compound, method, remark, separation work [J/m2]
"Pa-3 PtAs2(100) on Fm-3m Cu(111), fit 2", ML-r²SCAN+rVV10, this method failed a lab check, 2.4
tetragonal Ta2Ni (101)/cubic V3Si (111), ML-r²SCAN+rVV10, this method failed a lab check, 5.6
rock-salt LiH (100)/orthorhombic CaH2 (100), ML-r²SCAN+rVV10, this method failed a lab check, 0.6
fcc Ag (110)/monoclinic Pd5B2 (201), ML-r²SCAN+rVV10, this method failed a lab check, 2.6
C15 NdMg2 (111)/monoclinic As2S3 (010), ML-r²SCAN+rVV10, this method failed a lab check, 3.0
P4/nmm CuMnAs(110) on Cm ScAl3N4(010) [wurtzite (11-20)], ML-r²SCAN+rVV10, this method failed a lab check, 1.4
skutterudite CoSb3 (110)/cubic InAs (110), ML-r²SCAN+rVV10, this method failed a lab check, 1.3
F-43m InP(100) on P21/m V2O5(001), ML-r²SCAN+rVV10, this method failed a lab check, 0.9
hexagonal Mg (10-10)/orthorhombic Y3TaO7 (010), ML-r²SCAN+rVV10, this method failed a lab check, 1.0
orthorhombic Pd7Se4 (010)/rock-salt CdO (100), ML-r²SCAN+rVV10, this method failed a lab check, 1.2
fluorite-type NiSi2 (111)/cubic BaS (100), ML-r²SCAN+rVV10, this method failed a lab check, 0.7
hexagonal Zr3Al3C5 (0001)/hexagonal YGa2 (11-20), ML-r²SCAN+rVV10, this method failed a lab check, 2.4
tetragonal MgF2 (101)/monoclinic TaON (111), ML-r²SCAN+rVV10, this method failed a lab check, 1.9
I4/mmm MoSi2(001) on R-3m GeSb2Te4(0001), ML-r²SCAN+rVV10, this method failed a lab check, 0.7
cubic LaB6 (111)/trigonal Ni2In3 (0001), ML-r²SCAN+rVV10, this method failed a lab check, 1.4
cubic ScF3 (110)/spinel MgIn2S4 (100), ML-r²SCAN+rVV10, this method failed a lab check, 1.2
Im-3m K(100) on R-3m B6O(0001), ML-r²SCAN+rVV10, this method failed a lab check, 1.4
F-43m CdSe(110) on Pnnm InS(010), ML-r²SCAN+rVV10, this method failed a lab check, 0.7
cubic ZrN (100)/β-Ta2N (0001), ML-r²SCAN+rVV10, this method failed a lab check, 3.4
Fm-3m PbF2(110) on Fm-3m Cu(100), ML-r²SCAN+rVV10, this method failed a lab check, 0.8
tetragonal MgF2 (101)/zinc-blende AlSb (110), ML-r²SCAN+rVV10, this method failed a lab check, 0.5
cubic YIr2 (100)/perovskite YScO3 (001), ML-r²SCAN+rVV10, this method failed a lab check, 2.2
Pnma LaBO3(101) on I-43d Bi4Ge3O12(100), ML-r²SCAN+rVV10, this method failed a lab check, 1.1
Fm-3m LiBr(100) on P63/mmc Cr2AlC(10-10), ML-r²SCAN+rVV10, this method failed a lab check, 0.5